Values estimated by a neural network for known or invented materials (not calculations)

AgCsPb2Cl6 in R3, No. 146 / ML-r2SCAN+rVV10 / hole eff. mass (ab plane) 0.86 m0
YKTeS in R-3m / ML-r2SCAN meta-GGA / hole eff. mass (ab plane) 0.47 m0
Na5LiO2Se in P4/mmm / ML-r2SCAN+rVV10 / hole eff. mass (ab plane) 2.50 m0
Ca2Zr6BCl17 in I4/m, No. 87 / ML-r2SCAN+rVV10 / hole eff. mass (ab plane) 11.5 m0
Ba2SnO3Cu in P3, No. 143 / ML-r2SCAN+U / hole eff. mass (ab plane) 1.47 m0
Rb4La3NdS8 in R-3m / ML-r2SCAN+rVV10 / hole eff. mass (ab plane) 1.07 m0
francium oxide (Fr2O) in P-3m1, No. 164 / ML-r2SCAN meta-GGA / hole eff. mass (ab plane) 3.2 m0
silver(I) nitrate (AgNO3) in R-3c, No. 167 / ML-r2SCAN meta-GGA / hole eff. mass (ab plane) 2.88 m0
KAgPdCl6 in P312, No. 149 / ML-r2SCAN meta-GGA / hole eff. mass (ab plane) 9.5 m0
Rb2YF6 in R-3 / ML-r2SCAN meta-GGA / hole eff. mass (ab plane) 14.6 m0
Cs8Rb2Br5F5 in P63/mmc, No. 194 / ML-r2SCAN meta-GGA / hole eff. mass (ab plane) 7.2 m0
CsGa3(SeO3)2F6 in P63mc / ML-r2SCAN meta-GGA / hole eff. mass (ab plane) 11.4 m0
Sr3Fe2(SiO3)6 in R-3c / ML-r2SCAN+U / hole eff. mass (ab plane) 9.8 m0
B20H13Cl in R-3, No. 148 / ML-r2SCAN+rVV10 / hole eff. mass (ab plane) 7.7 m0
Nd3DyCu2O8 in P4mm / ML-r2SCAN meta-GGA / hole eff. mass (ab plane) 0.37 m0
Ba4CaTe5 in R-3m, No. 166 / ML-r2SCAN+rVV10 / hole eff. mass (ab plane) 0.76 m0